Surrogate-model predictions

We ran ML-estimated HSE06 on interstitial nitrogen diffusion in HfO2 in P21/c (monoclinic, charge -1) and found that its rate-limiting migration barrier is 2.01 eV.